# Machine-learning estimates for possibly hypothetical materials (not first-principles results)

orthorhombic Pd2Sn2Y5 (Pbam) / ML-r2SCAN / ρ_0 × λ: 39.7 ×10⁻¹⁶ Ω m²
Ta6W5Ge (Immm) / ML-r2SCAN / ρ_0 × λ: 14.2 ×10⁻¹⁶ Ω m²
orthorhombic Ga2Pt3Y (Imma) / ML-r2SCAN / ρ_0 × λ: 19.1 ×10⁻¹⁶ Ω m²
HfNbB2 (Cmcm) / ML-r2SCAN / ρ_0 × λ: 13.5 ×10⁻¹⁶ Ω m²
BaFeSb2Ir2Rh3 (Pmm2) / ML-r2SCAN / ρ_0 × λ: 29.9 ×10⁻¹⁶ Ω m²
BaY3Mn4O12 (Im-3m) / ML-r²SCAN+U / ρ_0 × λ: 36.1 ×10⁻¹⁶ Ω m²
rhombohedral BaLaRhSi (R3m) / ML-r²SCAN+rVV10 / ρ_0 × λ: 29.6 ×10⁻¹⁶ Ω m²
MnCoCr2Se6 (R3) / ML-r2SCAN / ρ_0 × λ: 60.1 ×10⁻¹⁶ Ω m²
orthorhombic Co2MoNb3 (Fmm2) / ML-r2SCAN / ρ_0 × λ: 13.6 ×10⁻¹⁶ Ω m²
monoclinic Te2Zn (P21/m) / ML-r²SCAN+rVV10 / ρ_0 × λ: 189 ×10⁻¹⁶ Ω m²
hexagonal B2PTa2 (P-6m2) / ML-r2SCAN / ρ_0 × λ: 11.2 ×10⁻¹⁶ Ω m²
VNi (Pmma) / ML-r2SCAN / ρ_0 × λ: 10.8 ×10⁻¹⁶ Ω m²